Compound & Theory & Remark & Φ$_{Bn}$ [eV] \\
\hline
BeO(10$\bar{1}$0) with a Ni$_{3}$B(011) overlayer & ML-r2SCAN+rVV10 with HSE06 band edges & this method failed a lab check & 5.18 \\